A fitted model's guesses for real and hypothetical materials (not first-principles results):

Within ML-r2SCAN+U, VIrO3 (P-1) is found to have a predicted E_gap of 0.17 eV.

boron trioxide (B2O3) (P2_12_12_1) was studied in ML-DFT-r2SCAN, where its predicted E_gap equals 7.70 eV.